# ML estimates (not simulated directly)

| Compound | Symmetry | System | Method | Remark | Result |
|---|---|---|---|---|---|
| amorphous SiO2/HfO2 gate stack with 75% Be–25% Yb oxide dipole layer | - | - | ML-r²SCAN | a learned potential made the glass; this method failed a lab check; the HfO2 is largely crystalline | ΔVt -0.01 V |
| Y0.5Bi0.5ScO3/KTaO3 on LaInO3(001) | - | - | an ML model of a dielectric-dependent hybrid with spin–orbit coupling | this method failed a lab check | E_c(second layer) - E_c(first layer) -1.1 eV |
| YPtGe2 | Immm | (010) surface | ML-r²SCAN | - | surface energy σ 1.2 J/m^2 |
| Zr-Pd-Sn compound ZrPd2Sn | Pnma | - | ML-r²SCAN | - | bulk modulus B_0 143 GPa |
| potassium cesium indium arsenide (K2CsInAs2) | Ibam | - | ML-r²SCAN and r²SCAN+rVV10 | - | ion-clamped dielectric constant 6.6 |
| Na-Os-Pb compound Na3Os5Pb2 | P2/m | - | ML-r²SCAN | - | bulk modulus B_0 48 GPa |
| cesium scandium hafnium nitride (Cs2ScHf5N8) | P-3m1 | - | ML-r²SCAN+rVV10 | - | estimated band gap 0.0 eV |
| pyrochlore cadmium pyrotantalate | - | - | ML-r²SCAN | - | low-frequency dielectric constant 132 |